Sc2CrB6 in P6/mmm
functional: ML-r2SCAN
E_coh per atom: 6.19 eV atom⁻¹

LaIr in Pmmn
functional: ML-r2SCAN
E_coh per atom: 6.25 eV atom⁻¹

Na4SeO5 in I4/m
functional: ML-r2SCAN
E_coh per atom: 3.58 eV atom⁻¹

Cs2CuF4 in I4/mmm
functional: ML-r2SCAN
E_coh per atom: 3.73 eV atom⁻¹

Co2Hf3 in C2/m
functional: ML-r2SCAN
E_coh per atom: 6.00 eV atom⁻¹

Al2BMo2Rh9W2 in R3m
functional: ML-r2SCAN
E_coh per atom: 6.11 eV atom⁻¹

Ca2CuPt4Si3 in P-4m2
functional: ML-r2SCAN
E_coh per atom: 5.41 eV atom⁻¹

Y2NiCu in Amm2
functional: ML-r2SCAN
E_coh per atom: 4.50 eV atom⁻¹

Ca2Pd3PtGa4 in P-4m2
functional: ML-r2SCAN
E_coh per atom: 4.15 eV atom⁻¹

Fe4SnGeN in Cmcm
functional: ML-r2SCAN
E_coh per atom: 4.30 eV atom⁻¹

HoCoGa in P-62m
functional: ML-r2SCAN
E_coh per atom: 4.35 eV atom⁻¹

Zr6Be2Ga9Ni4 in Cmm2
functional: ML-r2SCAN
E_coh per atom: 4.71 eV atom⁻¹

Po2PtZn3Sb4 in P-4m2
functional: ML-r2SCAN
E_coh per atom: 2.61 eV atom⁻¹

Mg5Pt in P-62m
functional: ML-r2SCAN
E_coh per atom: 2.72 eV atom⁻¹

HfCo2 in P63/mmc
functional: ML-r2SCAN
E_coh per atom: 5.49 eV atom⁻¹

W5ReTc12 in P2/m
functional: ML-r2SCAN
E_coh per atom: 6.86 eV atom⁻¹